an ML model of a dielectric-dependent hybrid + spin-orbit coupling predicts that the PbZrO₃/NaSbO₃ interface on a (001) LSAT substrate (remark: this method failed a lab check) has a conduction-band offset (second layer minus the first layer) of -1.46 eV. an ML model of a dielectric-dependent hybrid + spin-orbit coupling gives the LaInO₃/PbZrₓTi₁₋ₓO₃ (x = 0.5) interface on a (001) KTaO₃ substrate (remark: this method failed a lab check) a conduction-band offset (second layer minus the first layer) of -1.03 eV. an ML model of a dielectric-dependent hybrid + spin-orbit coupling gives the KTaO₃/BaₓPb₁₋ₓZrO₃ (x = 0.5) interface on a (001) LaLuO₃ substrate (remark: this method failed a lab check) a conduction-band offset (second layer minus the first layer) of 1.29 eV. an ML model of a dielectric-dependent hybrid + spin-orbit coupling gives the KNbO₃/SrHfO₃ interface on a (001) BaSn₀.₅Ge₀.₅O₃ substrate (remark: this method failed a lab check) a conduction-band offset (second layer minus the first layer) of 3.03 eV. an ML model of a dielectric-dependent hybrid + spin-orbit coupling predicts that the LaₓY₁₋ₓLuO₃ (x = 0.5)/KₓAg₁₋ₓNbO₃ (x = 0.5) interface on a (001) Sr₀.₅Pb₀.₅Sn₀.₇₅Ti₀.₂₅O₃ substrate (remark: this method failed a lab check) has a conduction-band offset (second layer minus the first layer) of -3.83 eV. an ML model of a dielectric-dependent hybrid + spin-orbit coupling predicts that Ca0.5Pb0.5HfO3/LaScO3 on SrZrO3(001) (remark: this method failed a lab check) has a conduction-band offset (second layer minus the first layer) of 0.73 eV. an ML model of a dielectric-dependent hybrid + spin-orbit coupling predicts that SrHf0.5Ti0.5O3/Sr0.5Pb0.5Hf0.25Ti0.75O3 on PbHf0.25Ti0.75O3(001) (remark: this method failed a lab check) has a conduction-band offset (second layer minus the first layer) of -0.90 eV. an ML model of a dielectric-dependent hybrid + spin-orbit coupling predicts that the β-Al₀.₇₅In₀.₅Ga₀.₇₅O₃/β-AlInₓGa₁₋ₓO₃ (x = 0.5) interface on a (010) β-Al₀.₅In₀.₅GaO₃ substrate (remark: this method failed a lab check) has a conduction-band offset (second layer minus the first layer) of 0.07 eV. an ML model of a dielectric-dependent hybrid + spin-orbit coupling gives LaScO3/Ba0.5Ca0.5Hf0.25Sn0.75O3 on Sr0.5Pb0.5ZrO3(001) (remark: this method failed a lab check) a conduction-band offset (second layer minus the first layer) of -1.93 eV. an ML model of a dielectric-dependent hybrid + spin-orbit coupling gives SrHf0.5Ti0.5O3/CaTiO3 on NdGaO3(001) (remark: this method failed a lab check) a conduction-band offset (second layer minus the first layer) of -0.68 eV. an ML model of a dielectric-dependent hybrid + spin-orbit coupling gives β-Al0.25In0.25Ga1.5O3/β-AlY0.25Ga0.75O3 on β-In0.25Ga1.75O3(−201) (remark: this method failed a lab check) a conduction-band offset (second layer minus the first layer) of 0.88 eV. an ML model of a dielectric-dependent hybrid + spin-orbit coupling gives the PbHfₓTi₁₋ₓO₃ (x = 0.75)/KNbO₃ interface on a (001) PrScO₃ substrate (remark: this method failed a lab check) a conduction-band offset (second layer minus the first layer) of -1.12 eV. an ML model of a dielectric-dependent hybrid + spin-orbit coupling predicts that the LaLuO₃/BaSnO₃ interface on a (001) BaSnO₃ substrate (remark: this method failed a lab check) has a conduction-band offset (second layer minus the first layer) of -4.04 eV. an ML model of a dielectric-dependent hybrid + spin-orbit coupling gives the β-(AlₓGa₁₋ₓ)₂O₃ (x = 0.375)/β-AlₓIn₁₋ₓGaO₃ (x = 0.5) interface on a (001) β-Al₀.₂₅In₀.₂₅Ga₁.₅O₃ substrate (remark: this method failed a lab check) a conduction-band offset (second layer minus the first layer) of -0.57 eV. an ML model of a dielectric-dependent hybrid + spin-orbit coupling predicts that the β-Ga₂O₃/β-(AlₓGa₁₋ₓ)₂O₃ (x = 0.625) interface on a (2̄01) β-Al₁.₂₅In₀.₅Ga₀.₂₅O₃ substrate (remark: this method failed a lab check) has a conduction-band offset (second layer minus the first layer) of 1.01 eV. an ML model of a dielectric-dependent hybrid + spin-orbit coupling gives the β-(AlₓGa₁₋ₓ)₂O₃ (x = 0.125)/β-Al₀.₇₅In₀.₅Ga₀.₇₅O₃ interface on a (010) β-Al₀.₇₅Ga₁.₂₅O₃ substrate (remark: this method failed a lab check) a conduction-band offset (second layer minus the first layer) of -0.38 eV. an ML model of a dielectric-dependent hybrid + spin-orbit coupling predicts that Y0.5Bi0.5ScO3/NaTa0.25Sb0.75O3 on Ba0.5Pb0.5Hf0.75Sn0.25O3(001) (remark: this method failed a lab check) has a conduction-band offset (second layer minus the first layer) of -2.02 eV. an ML model of a dielectric-dependent hybrid + spin-orbit coupling gives the KTaₓSb₁₋ₓO₃ (x = 0.5)/SrSnO₃ interface on a (001) Na₀.₅Ag₀.₅NbO₃ substrate (remark: this method failed a lab check) a conduction-band offset (second layer minus the first layer) of -0.76 eV. an ML model of a dielectric-dependent hybrid + spin-orbit coupling gives the SrZrO₃/SrSnO₃ interface on a (001) PbHf₀.₂₅Ti₀.₇₅O₃ substrate (remark: this method failed a lab check) a conduction-band offset (second layer minus the first layer) of -1.69 eV. an ML model of a dielectric-dependent hybrid + spin-orbit coupling gives the SrSnₓTi₁₋ₓO₃ (x = 0.25)/SrₓCa₁₋ₓZrO₃ (x = 0.5) interface on a (001) Sr₀.₅Pb₀.₅Zr₀.₂₅Ti₀.₇₅O₃ substrate (remark: this method failed a lab check) a conduction-band offset (second layer minus the first layer) of 1.80 eV. an ML model of a dielectric-dependent hybrid + spin-orbit coupling gives a BiAlxY1−xO3 (x = 0.75)/SrHfxSn1−xO3 (x = 0.75) heterostructure (substrate: SmGaO3(001)) (remark: this method failed a lab check) a conduction-band offset (second layer minus the first layer) of 2.41 eV. an ML model of a dielectric-dependent hybrid + spin-orbit coupling predicts that the β-(InₓGa₁₋ₓ)₂O₃ (x = 0.25)/β-(AlₓGa₁₋ₓ)₂O₃ (x = 0.625) interface on a (010) β-Ga₂O₃ substrate (remark: this method failed a lab check) has a conduction-band offset (second layer minus the first layer) of 1.78 eV. an ML model of a dielectric-dependent hybrid + spin-orbit coupling predicts that the SrₓPb₁₋ₓTiO₃ (x = 0.5)/LaScO₃ interface on a (001) PbZr₀.₂₅Sn₀.₇₅O₃ substrate (remark: this method failed a lab check) has a conduction-band offset (second layer minus the first layer) of 2.56 eV. an ML model of a dielectric-dependent hybrid + spin-orbit coupling predicts that the NaTaₓSb₁₋ₓO₃ (x = 0.25)/Sr₀.₅Pb₀.₅Hf₀.₅Ge₀.₅O₃ interface on a (001) PbTiO₃ substrate (remark: this method failed a lab check) has a conduction-band offset (second layer minus the first layer) of 1.62 eV.